The numbers that follow are not calculations or measurements: all are machine-learned estimates of what the specified method would give. Some random noise has been added.

The ML-estimated r²SCAN data give the segregation energy (energy change on moving the dopant from inside the semiconductor to its most stable interface site) for Zr on Ge(111) with the carbon-on-Ge substitution at the interface (remark: an idealized interface) as about -1.8 eV.
Turning to molybdenum at an interstitial site at the plane of contact between SiO2 and SiGe3(001) (remark: an idealized interface; a learned potential made the glass), the ML-estimated r²SCAN bulk-to-interface transfer energy (dopant energy at the best interface site minus that in the semiconductor) amounts to -1.0 eV.
For the segregation energy (minimum dopant energy over interface sites minus its energy within the semiconductor) for the Ca5Si3/Ge(100) interface with one sodium atom in an interstitial position (remark: an idealized interface), the ML-estimated r²SCAN value is -1.12 eV.
Within the ML-estimated r²SCAN approximation, the segregation energy per dopant atom for an extra hydrogen atom between lattice sites at the YGa (relaxed from COD 2310244)/Si(111) interface (remark: an idealized interface) takes the value -3.2 eV.
The energy of segregation (dopant at the optimal interface site minus dopant in the semiconductor) for a substitutional zinc atom at the interface of TiPdGe on Si(100) (remark: an idealized interface), according to ML-estimated r²SCAN, is -1.91 eV.
When an interstitial lithium atom at the PdGe/Si(100) interface (remark: an idealized interface) is treated with ML-estimated r²SCAN, the dopant segregation energy is -0.9 eV.
For an extra titanium atom between lattice sites in the interfacial region of LaH2 (relaxed from COD 1538926)/Si(111) (remark: an idealized interface), the ML-estimated r²SCAN bulk-to-interface transfer energy (dopant energy at the best interface site minus that in the semiconductor) is about 0.17 eV.
For the minimum segregation energy (interface minus semiconductor interior, at the most favourable site) of the zinc-on-Si substitution located at the SiGe(110)/RhGa (relaxed from COD 1540930) boundary (remark: an idealized interface), ML-estimated r²SCAN yields -0.87 eV.
ML-estimated r²SCAN bulk-to-interface segregation energy for ruthenium at an interstitial site at the buried interface of ZrC-covered Si(110) (remark: an idealized interface): about -3.19 eV.
For the silver interstitial at the interface of VSi2 on Ge(110) (remark: an idealized interface), the segregation energy per atom (most stable interface position minus a position inside the semiconductor) at the ML-estimated r²SCAN level of theory is -2.2 eV.
This section concerns an interstitial carbon atom where Lu5Si3 (relaxed from COD 7222809) meets Si(100) (remark: an idealized interface), whose segregation energy (energy change on moving the dopant from inside the semiconductor to its most stable interface site) in ML-estimated r²SCAN is -2.2 eV.
Note on substitutional indium in the interfacial region of Zr6FeAl2/Si(100) (remark: an idealized interface): minimum segregation energy (interface minus semiconductor interior, at the most favourable site) with ML-estimated r²SCAN is -1.36 eV.
At the ML-estimated r²SCAN level, the interfacial segregation energy (energy at the preferred interface site, taking the semiconductor interior as zero) for copper at an interstitial site at an interface site in the YIn3 (relaxed from COD 1539399)/Ge(111) stack (remark: an idealized interface) is -1.1 eV.
Question: For nitrogen substituting for Si at the boundary between SiGe(110) and a film of Mn5Ge3 (remark: an idealized interface), what is the energy of segregation (dopant at the optimal interface site minus dopant in the semiconductor) in ML-estimated r²SCAN? Answer: -2.7 eV.
We report the ML-estimated r²SCAN segregation energy (dopant energy at the best interface site minus that inside the semiconductor) for the chlorine interstitial at the interface that Ge(100) forms with Ni2Si (remark: an idealized interface) as -2.6 eV.
For the segregation energy per atom (most stable interface position minus a position inside the semiconductor) of a single aluminum interstitial at the Au/Si(100) interface (remark: an idealized interface), ML-estimated r²SCAN yields -3.2 eV.
The value we adopt for the ML-estimated r²SCAN energy of segregation (dopant at the optimal interface site minus dopant in the semiconductor) of one phosphorus atom in place of a host Si atom at an interface site in the YZn (relaxed from COD 1541248)/Si(100) stack (remark: an idealized interface) is -1.03 eV.
With ML-estimated r²SCAN, the segregation energy per atom (most stable interface position minus a position inside the semiconductor) for the titanium interstitial at the interface between Rh2Si and Si(111) (remark: an idealized interface) is -2.61 eV.
